ML estimates for known or invented materials (not first-principles results):

ML-r2SCAN+U+rVV10 run on Cr₃AlCa₆Si₆O₂₄ in Pm finished: effective mass of a hole (m*h) = 11.1 m_e
ML-r2SCAN run on Ta₂Li₁₆SN₈ in R3̄ finished: effective mass of a hole (m*h) = 4.0 m_e
ML-r2SCAN+rVV10 run on BaClF in Cmcm finished: effective mass of a hole (m*h) = 2.81 m_e
ML-r2SCAN+rVV10 run on Cs₅AtCl₄ in I4/m finished: effective mass of a hole (m*h) = 2.73 m_e
ML-r2SCAN run on CuSe₃O₉ in Cc finished: effective mass of a hole (m*h) = 16.0 m_e
ML-r2SCAN+rVV10 run on Sn₃CaSe₄ in Pm finished: effective mass of a hole (m*h) = 0.243 m_e
ML-r2SCAN+rVV10 run on In₂Te₂S in C2/m finished: effective mass of a hole (m*h) = 0.73 m_e
ML-r2SCAN+rVV10 run on BaSiSe₃ in P2₁/c finished: effective mass of a hole (m*h) = 1.56 m_e